Estimated by a model fitted to DFT

When Zr incorporated on the Al sublattice paired with Si incorporated on the O sublattice in alpha-aluminum(III) oxide (R-3c, No. 167) is calculated with ML-HSE06 hybrid DFT (remark: shallow levels aren't counted), the (2-/3-) defect level above the top of the valence band is 7.75 eV.